Estimates from a network trained on simulations for known or invented materials.

- cesium lithium gallium fluoride Cs2LiGaF6 (No. 164), (01-12) facet: ML-r2SCAN+rVV10 ionization energy 7.85 eV
- NbLaO4 (P-1), (012) surface: ML-DFT (r2SCAN) ionization energy 6.78 eV
- barium strontium arsenide Ba2SrAs2 (No. 72), (010) facet: ML-r2SCAN+rVV10 ionization energy 2.92 eV
- iron zirconium oxide FeZr2O6 (No. 41), (010) facet: ML-r2SCAN+U+rVV10 ionization energy 6.92 eV
- V2NbBi2KCs2O12 (No. 15), (010) facet: ML-DFT-PBEsol ionization energy 5.10 eV
- CPN3 (No. 155), (10-14) facet: ML-r2SCAN+rVV10 ionization energy 6.50 eV
- cesium tin niobium oxide CsSn2Nb3O10 (No. 26), (010) facet: ML-DFT (r2SCAN) ionization energy 4.38 eV
- lithium telluride Li2Te (No. 225), (111) facet: ML-DFT (r2SCAN) ionization energy 4.70 eV